{"compound": "tetragonal CuAl2(211)/cubic CdSe(110) interface, lattice match 3", "method": "ML-r2SCAN+rVV10 with HSE06 band edges", "remark": "this method failed a lab check", "barrier height Φ_Bn [eV]": -0.17}
{"compound": "cubic TiN(100)/hexagonal Si3N4(0001) interface", "method": "ML-r2SCAN+rVV10 with HSE06 band edges", "remark": "this method failed a lab check", "barrier height Φ_Bn [eV]": 3.91}
{"compound": "tetragonal Mo3B2(100)/rhombohedral RbDyO2(10-14) interface", "method": "ML-r2SCAN+rVV10 with HSE06 band edges", "remark": "this method failed a lab check; 4f levels left out", "barrier height Φ_Bn [eV]": 1.22}
{"compound": "tetragonal MoO2(101)/tetragonal GeO2(101) interface", "method": "ML-r2SCAN+rVV10 with HSE06 band edges", "remark": "this method failed a lab check", "barrier height Φ_Bn [eV]": 0.73}
{"compound": "cubic BaNbO3(100)/tetragonal ZnSiAs2(100) interface", "method": "ML-r2SCAN+rVV10 with HSE06 band edges", "remark": "this method failed a lab check", "barrier height Φ_Bn [eV]": 0.83}
{"compound": "fcc Cu(100)/tetragonal Cu2CdSnS4(103) interface", "method": "ML-r2SCAN+rVV10 with HSE06 band edges", "remark": "this method failed a lab check", "barrier height Φ_Bn [eV]": 0.29}
{"compound": "P63/mmc Ti2GaC(0001) on P42/mnm MgF2(101), fit 2", "method": "ML-r2SCAN+rVV10 with HSE06 band edges", "remark": "this method failed a lab check", "barrier height Φ_Bn [eV]": 2.49}
{"compound": "Fm-3m Cu(100) on Aea2 Si2CN4(100)", "method": "ML-r2SCAN+rVV10 with HSE06 band edges", "remark": "this method failed a lab check", "barrier height Φ_Bn [eV]": 3.32}
{"compound": "rhombohedral Y2C(10-14)/orthorhombic GeS(100) interface", "method": "ML-r2SCAN+rVV10 with HSE06 band edges", "remark": "this method failed a lab check", "barrier height Φ_Bn [eV]": 0.52}
{"compound": "cubic YPt3(110)/tetragonal SnO2(100) interface", "method": "ML-r2SCAN+rVV10 with HSE06 band edges", "remark": "this method failed a lab check", "barrier height Φ_Bn [eV]": -0.20}
{"compound": "cubic V3Sn(100)/orthorhombic InPO4(001) interface", "method": "ML-r2SCAN+rVV10 with HSE06 band edges", "remark": "this method failed a lab check", "barrier height Φ_Bn [eV]": 1.43}
{"compound": "P-6m2 NbN(10-10) on Ibam SiS2(100), fit 3", "method": "ML-r2SCAN+rVV10 with HSE06 band edges", "remark": "this method failed a lab check", "barrier height Φ_Bn [eV]": 2.48}